Predictions of a model fitted to DFT (not first-principles results).

Within ML-r²SCAN+rVV10, amorphous Hf92W8 oxide (remark: a learned potential made the glass) is found to have a formation energy of -3.6 eV/atom.

a film of rhombohedral MgB9N(0001) on monoclinic Ti8Se3(001), coincidence cell 3 was studied in ML-r²SCAN+rVV10 (remark: this method failed a lab check), where its work of separation equals 3.4 J m-2.

Within ML-r²SCAN+U+rVV10, Cs2I6NaSb (No. 2) is found to have an electron effective mass of 0.6 m0.

Within ML-r²SCAN+U on a learned potential's paths, titanium hopping between interstitial positions in O5Sc2Ti (No. 12) (ion charge: 2, path: the easiest) is found to have an activation barrier for hopping of 1.4 eV.

I4/mcm Hf2Ge(112) on C2/m Ga4GeO8(001) was studied in ML-r²SCAN+rVV10 (remark: this method failed a lab check), where its work of separation equals 2.9 J m-2.

The (11-1) surface plane of Ag2Be3Sb2Se (No. 5) (from the bulk band edges) was studied in ML-HSE06, where its ionisation energy equals 5.1 eV.

Within ML-r²SCAN+U, Cs2TlNiAg2Cl9 (P4/mmm) is found to have an intraband plasma frequency of 1.2 eV.

Within ML-r2SCAN, Lu2Mn12P7 (P-6) is found to have a formation energy per atom of -0.7 eV/atom.

Within ML-r²SCAN+rVV10, C16H15NO2S (No. 2) is found to have an electron effective mass of 7 m0.

Within ML-r²SCAN+rVV10, a-Se62Ag31Al7 (remark: a learned potential made the glass) is found to have a formation energy of -0.1 eV/atom.

Within ML-r²SCAN+rVV10 with HSE06 band edges, tetragonal MnAl(201)/SiO2(001) (I-42d) (remark: this method failed a lab check) is found to have an n-SBH of 2.9 eV.

V2AlC/4H-SiC(000-1) was studied in ML-r²SCAN with HSE06 band edges (remark: this method failed a lab check), where its n-SBH equals 0.7 eV.

Within ML-r2SCAN, oxygen in iridium at 500 K is found to have a ΔG_seg (bulk → GB) of -1.4 eV.

Within ML-r²SCAN+U, the Ti_Mn + Mn_Ti antisite pair in MnO6Ti3 (No. 141) (charge: 0) is found to have a defect formation energy E_form of a closely spaced antisite pair of 0.5 eV.

Within ML-r2SCAN, VP/Cd2SeTe(110) is found to have a specific interface energy γ_i of 1.4 J m-2.

Barium diffusion via vacancies in barium titanate (No. 160) (ion charge: 2, path: the easiest) was studied in ML-r²SCAN on a learned potential's paths, where its activation barrier for hopping equals 4.4 eV.